Values estimated by a neural network.

Formula  Functional  Remark  Electron barrier [eV]
P-3m1 Ag2F(10-10) on P63/mmc WSe2(0001)  ML-r2SCAN+rVV10 with HSE06 band edges  this method failed a lab check  0.64